Estimated by a model fitted to DFT

estimated r2SCAN+rVV10 run on Zr5Te4 (110) [I4/m] grown on CuSbS2 (001) [Pnma] (remark: this method failed a lab check: work of separation) finished: work of separation = 0.79 J/m²
estimated r2SCAN+rVV10 run on CuTe (001) [Pmmn] grown on AgAlS2 (110) [I-42d] (remark: this method failed a lab check: work of separation) finished: work of separation = 0.22 J/m²
estimated r2SCAN+rVV10 run on GaP (110) [F-43m] grown on NaLuS2 (10-14) [R-3m] finished: work of separation = 0.64 J/m²
estimated r2SCAN+rVV10 run on ScVO4 (100) [I41/amd] grown on Nd2O2S (0001) [P-3m1] finished: work of separation = 1.04 J/m²
estimated r2SCAN+rVV10 run on MgGeN2 (010) [Pna21] grown on TiP2S6 (100) [Fdd2] finished: work of separation = 0.43 J/m²
estimated r2SCAN+rVV10 run on Ni3Sn4 (001) [C2/m] grown on Tl (0001) [P63/mmc] finished: work of separation = 1.25 J/m²
estimated r2SCAN+rVV10 run on BaSnO3 (100) [Pm-3m] grown on BaZnOS (010) [Cmcm] finished: work of separation = 0.8 J/m²
estimated r2SCAN+rVV10 run on Ta3S2 (010) [Aem2] grown on IrO2 (101) [P42/mnm] finished: work of separation = 0.54 J/m²
estimated r2SCAN+rVV10 run on SnO2 (100) [P42/mnm] grown on Ba2ZrO4 (001) [I4/mmm] finished: work of separation = 0.73 J/m²
estimated r2SCAN+rVV10 run on NbAu2 (11-20) [P6/mmm] grown on YSi2 (10-11) [P6/mmm] finished: work of separation = 2.65 J/m²
estimated r2SCAN+rVV10 run on Cr3C2 (001) [Pnma] grown on Li3P (10-10) [P63/mmc] (remark: this method failed a lab check: work of separation) finished: work of separation = 1.54 J/m²
estimated r2SCAN+rVV10 run on RuSb2 (101) [Pnnm] grown on RuSi (110) [P213] finished: work of separation = 2.73 J/m²
estimated r2SCAN+rVV10 run on LiI (110) [Fm-3m] grown on InVO4 (010) [Cmcm] finished: work of separation = 1.15 J/m²
estimated r2SCAN+rVV10 run on KNdTe2 (10-14) [R-3m] grown on K2Te (110) [Fm-3m] finished: work of separation = 0.36 J/m²
estimated r2SCAN+rVV10 run on Ba4Sb2O (101) [I4/mmm] grown on Rb2S (111) [Fm-3m] finished: work of separation = 0.5 J/m²
estimated r2SCAN+rVV10 run on VRh3 (111) [Pm-3m] grown on MoTe2 (0001) [P63/mmc] (remark: this method failed a lab check: work of separation) finished: work of separation = 1.66 J/m²